Properties predicted by machine learning (not first-principles results)

- glassy Si0.58Al0.29La0.13OxNy (N/(N+O) = 0.4): an ML model of a learned potential mass density 3.42 g/cc
- amorphous S11Mg16As48Te25: an ML model of a learned potential mass density 4.48 g/cc
- amorphous Si44Y28Al28 oxynitride with 25% N: an ML model of a learned potential mass density 3.55 g/cc
- glassy Ge20S45Sb27Si8: an ML model of a learned potential mass density 3.79 g/cc
- glassy Sb14Se16Si46Te24: an ML model of a learned potential mass density 4.18 g/cc
- glassy Ga3Ge14S11Se72: an ML model of a learned potential mass density 3.83 g/cc
- glassy As20Se48Te32: an ML model of a learned potential mass density 4.81 g/cc
- glassy Ge11Sb7Se82: an ML model of a learned potential mass density 4.26 g/cc